Machine-learning estimates, not calculations

We ran estimated r2SCAN meta-GGA on the sulfur–vacancy pair moving on the silicon sublattice in 3C-SiC (2+ charge state) and found that its migration barrier is 6.21 eV.
We ran ML-predicted HSE06 hybrid DFT on the copper–potassium complex (Cu_i–K_Hf) in m-HfO2 and found that its E_bind for E_F = E_v + E_g/2 (> 0 is attractive) is 1.36 eV.